# Surrogate-model predictions for possibly hypothetical materials

(101)-oriented SbSn₂ surface (I4/mcm) by ML-r²SCAN → adsorption energy of F by r2SCAN -0.5 eV
strontium lanthanum copper nitride (SrLaCuN₂) (Cmcm), (001) surface plane by an ML model of the study of adsorption in HSE06 (starting from r2SCAN's structures) → adsorption energy of H by HSE06 -0.8 eV